# Properties predicted by machine learning

Se<sub>4</sub>TeZn<sub>5</sub> (space group I-4m2), neutral selenium vacancy defect (Vac<sub>Se</sub>), μ_Se at the Se-rich limit; ML-r2SCAN+rVV10; defect formation energy: 3.83 eV